Estimated by a model fitted to DFT

estimated r2SCAN+rVV10 run on L12 ScRh3(110)/scheelite-type CaZnF4(001) stack (remark: this method failed a lab check: work of separation) finished: ideal work of separation = 1.3 J/m2
estimated r2SCAN+rVV10 run on Cmcm Zr3AlN(010) on C2/m NbAs2(001) finished: ideal work of separation = 5.3 J/m2
estimated r2SCAN+rVV10 run on orthorhombic AuSn4(010)/MoSi2-type TaNi2(001) stack finished: ideal work of separation = 2.7 J/m2
estimated r2SCAN+rVV10 run on tetragonal Ni2B(101)/hexagonal YCu5(10-10) stack finished: ideal work of separation = 3.6 J/m2
estimated r2SCAN+rVV10 run on Im-3m Fe(100) on Fm-3m ScSe(100) finished: ideal work of separation = 2 J/m2
estimated r2SCAN+rVV10 run on P-3m1 PtSe2(0001) on R-3m MgAl2Se4(0001) (remark: this method failed a lab check: work of separation) finished: ideal work of separation = 0.3 J/m2
estimated r2SCAN+rVV10 run on cubic LaSe(100)/tetragonal HfO2(101) stack (remark: this method failed a lab check: work of separation) finished: ideal work of separation = 1.2 J/m2
estimated r2SCAN+rVV10 run on fcc Ag(110)/C49 ZrSi2(001) stack finished: ideal work of separation = 2 J/m2
estimated r2SCAN+rVV10 run on Al3Sc(111)/Al-terminated Nb2AlC(0001) interface (remark: this method has passed no lab check, and failed one on pairs that react) finished: ideal work of separation = 2.6 J/m2
estimated r2SCAN+rVV10 run on B2 VTc(110)/antifluorite Na2Te(110) stack (remark: this method failed a lab check: work of separation) finished: ideal work of separation = 1.2 J/m2
estimated r2SCAN+rVV10 run on α-V2C(010)/hexagonal Cr2AlC(0001) stack finished: ideal work of separation = 5.3 J/m2
estimated r2SCAN+rVV10 run on rhombohedral PdCoO2(01-12)/monoclinic TaS3(10-2) stack finished: ideal work of separation = 0.6 J/m2
estimated r2SCAN+rVV10 run on cubic BeSe(111)A/α-GaGeTe(0001) stack finished: ideal work of separation = 0.3 J/m2
estimated r2SCAN+rVV10 run on cubic ZrB12(111)/hexagonal BeO(0001)A stack (remark: this method failed a lab check: work of separation) finished: ideal work of separation = 3.2 J/m2
estimated r2SCAN+rVV10 run on α-Ti3AlC2(0001)/α-MoB(001) stack finished: ideal work of separation = 5.2 J/m2
estimated r2SCAN+rVV10 run on cubic TiIr3(100)/orthorhombic LaGaO3(100) stack (remark: this method failed a lab check: work of separation) finished: ideal work of separation = 2.4 J/m2
estimated r2SCAN+rVV10 run on trigonal Se(10-10)/monoclinic Ga2Se3(010) stack finished: ideal work of separation = 0.3 J/m2
estimated r2SCAN+rVV10 run on P4/mmm TaRu(101) on Fd-3m YIr2(111) finished: ideal work of separation = 4.3 J/m2
estimated r2SCAN+rVV10 run on pyrite-type CuS2(100)/hexagonal NbSe2(0001) stack finished: ideal work of separation = 0.3 J/m2
estimated r2SCAN+rVV10 run on orthorhombic CsS(101)/orthorhombic Sr2SnS4(010) stack finished: ideal work of separation = 0.7 J/m2
estimated r2SCAN+rVV10 run on Pm-3m TaIr3(111) on P63mc MoN(11-20) finished: ideal work of separation = 4.4 J/m2
estimated r2SCAN+rVV10 run on tetragonal BaO2(001)/cubic SnTe(110) stack finished: ideal work of separation = 0.4 J/m2
estimated r2SCAN+rVV10 run on P4/mmm TiAl(110) on Fm-3m Rb2S(110) (remark: this method failed a lab check: work of separation) finished: ideal work of separation = 0.7 J/m2
estimated r2SCAN+rVV10 run on CsCl-type TbZn(111)/cubic ScS(100) stack finished: ideal work of separation = 1.6 J/m2